Rough figures, taken from calculations and perturbed at random.

Here the conduction-band edge of TiO2 above that of ZnS for P42/mnm TiO2(100) on F-43m ZnS(110) is given by approximate r²SCAN+rVV10 with HSE06 band edges as about -1.45 eV.
The approximate r²SCAN+rVV10 with HSE06 band edges prediction for the conduction-band edge of BaZnOS above that of OsAl2 of the orthorhombic BaZnOS(010)/MoSi2-type OsAl2(001) interface is about -0.20 eV.
If approximate r²SCAN+rVV10 with HSE06 band edges is used for the loellingite FeAs2(001)/monoclinic Ba2Bi2O5(100) interface, the resulting conduction-band edge of FeAs2 above that of Ba2Bi2O5 is 0.2 eV.
We consider the ε-GaSe(0001)/rhombohedral UO2F2(0001) interface, for which the approximate r²SCAN+rVV10 with HSE06 band edges conduction-band edge of GaSe above that of UO2F2 is about 0.99 eV.
The table lists the approximate r²SCAN+rVV10 with HSE06 band edges conduction-band edge of LaTaO4 above that of Si2N2O for the monoclinic LaTaO4(001)/orthorhombic Si2N2O(100) interface as about -1.22 eV.
At the approximate r²SCAN+rVV10 with HSE06 band edges level, the conduction-band edge of Li3Sb above that of ScPdSb for the cubic Li3Sb(110)/cubic ScPdSb(110) interface is about 0.16 eV.
For Pm-3m Sr3BiN(110) on F-43m InSb(110), the conduction-band edge of Sr3BiN above that of InSb expected from approximate r²SCAN+rVV10 with HSE06 band edges is about 0.25 eV.
For P3221 SiO2(10-10) on R-3m Ba3P2O8(0001), approximate r²SCAN+rVV10 with HSE06 band edges gives the conduction-band edge of SiO2 above that of Ba3P2O8 as -0.64 eV.
Here the conduction-band edge of SrCO3 above that of ZrO2 for the orthorhombic SrCO3(101)/cubic ZrO2(110) interface is given by approximate r²SCAN+rVV10 with HSE06 band edges as 0.57 eV.
[approximate r²SCAN+rVV10 with HSE06 band edges] The conduction-band edge of LaLuO3 above that of Sb2Se3 for the perovskite LaLuO3(100)/orthorhombic Sb2Se3(100) interface is about 3.37 eV.
Here the conduction-band edge of CaNb2O6 above that of Au2O3 for the columbite CaNb2O6(100)/orthorhombic Au2O3(010) interface is given by approximate r²SCAN+rVV10 with HSE06 band edges as about 2.39 eV.
Our approximate r²SCAN+rVV10 with HSE06 band edges estimate of the conduction-band edge of Sb2TeSe2 above that of Mg3Sb2 for the rhombohedral Sb2TeSe2(0001)/α-Mg3Sb2(10-11) interface is about -1.09 eV.
Approximate r²SCAN+rVV10 with HSE06 band edges conduction-band edge of CaMg2N2 above that of K2PdCl4 for the trigonal CaMg2N2(10-11)/tetragonal K2PdCl4(001) interface: about 2.03 eV.
